Compound & Theory & Grain-boundary segregation free energy ΔG$_{seg}$ [eV] \\
\hline
Ir with Al in solid solution (700 K) & ML-r2SCAN meta-GGA & -0.23 \\
Ru in Mo at 600 K & ML-r2SCAN meta-GGA & -0.95 \\
Co with Zn in solid solution (450 K) & ML-r2SCAN meta-GGA & -0.16 \\
Ta with O in solid solution (850 K) & ML-r2SCAN meta-GGA & -1.32 \\